Surrogate-model predictions for known or invented materials (not first-principles results)

AgMg2GaTe4 in I-42m, vacancy on the Mg sublattice / ML-r²SCAN+rVV10 with HSE06 band edges (remark: further charges may be stable) / transition level above valence band (0/-1) 0.52 eV
MoS2(0001) [P6_3/mmc]/NdOCl(001) [P4/nmm] / ML-r²SCAN+rVV10 with HSE06 band edges (remark: 4f levels left out) / valence offset (film less substrate) 2.33 eV
R-3m NaScO2(0001) on Pnma CaTiO3(100) / ML-r²SCAN+rVV10 with HSE06 band edges / valence offset (film less substrate) 2.10 eV
amorphous Nb43Zr42Ti15 oxide / ML-r²SCAN (remark: a learned potential made the glass) / static dielectric constant 24.1
Zr2Rh on Si(111) / ML-r²SCAN with HSE06 band edges (remark: this method failed a lab check) / electron barrier 0.35 eV
In3GaP4 in P-43m, P-on-In antisite / ML-HSE (remark: further charges may be stable) / transition level above valence band (+1/0) 1.20 eV
BaMg2Sb2 in P-3m1, Al dopant on a Mg site / ML-HSE (remark: further charges may be stable) / transition level above valence band (+1/0) 1.36 eV
non-crystalline Si-Hf-O-N (cation ratio Si:Hf = 94:6, N/(N+O) = 0.25) / ML-r²SCAN (remark: a learned potential made the glass) / static dielectric constant 5.43